Predictions of a model fitted to DFT for real and hypothetical materials (not first-principles results):

1. ZnCdAsBr in Pmma: ML-r2SCAN meta-GGA electron band mass 0.170 mₑ
2. RuGaO₄ in I4₁md: ML-HSEsol ε_inf 8.7
3. Zn₃Cr₂La(21-30) in P6/mmm: ML-DFT (PBEsol) WF 3.59 eV
4. Ho₂GeI₂(0001) in P-3m1: ML-r2SCAN+rVV10 surface energy σ 0.12 J/m²
5. YBiO₃ in Pnma, In incorporated on the Bi sublattice (In_Bi): ML-r2SCAN with HSE06 band edges (remark: further charges may be stable) (1+/0) level relative to the valence band maximum 0.65 eV
6. PdTe₂/single-layer MoSSe (Se side down) junction: ML-r2SCAN+rVV10 unrelaxed W_sep 0.30 J/m²
7. TiCuO₃(110) in C2/m: an ML model of the study of adsorption in HSE06 (starting from r2SCAN's structures) E_ads(H) from HSE06 -0.73 eV
8. K₂SnSb₂Te₈ in P-3, neutral vacancy on the Te sublattice (V_Te), Te-rich: ML-r2SCAN meta-GGA energy of formation 0.45 eV
9. ZnCaF₄(100) in Cmc2₁, from the bulk band edges: ML-r2SCAN meta-GGA E_vac − E_VBM 7.41 eV
10. In₂Ra₂Po₂S₃ in Ima2, native Ra interstitial (Raᵢ), in the growth that favours it most: ML-r2SCAN with HSE06 band edges (remark: further charges may be stable) ΔHf (EF = E_VBM + Eg/2) 2.01 eV
11. GeSiSb₂As₂ in Pbam, at 300 K: ML-r2SCAN meta-GGA κL (isotopically pure) 7.8 W/mK
12. La₃Al on a ZrO₂ substrate: ML-r2SCAN meta-GGA (remark: a learned potential made the glass) rigid work of separation 3.66 J/m²
13. In₀.₉₃₇₅Ga₀.₀₆₂₅As/AlAs₀.₁₂₅Sb₀.₈₇₅ heterojunction, pseudomorphic on Al₀.₁₂₅Ga₀.₈₇₅Sb(001): ML-HSE06 + SOC (remark: this method failed a lab check) valence-band edge of the first layer above that of the second layer -0.10 eV
14. amorphous Ge35Sb25Te40: ML-r2SCAN+rVV10 (remark: a learned potential made the glass) mass density ρm 5.69 g cm⁻³
15. NpOSe in P4/nmm: ML-r2SCAN meta-GGA B0 114 GPa
16. Sn₂Mg₂Sr in I4/mmm: ML-r2SCAN meta-GGA B0 41.9 GPa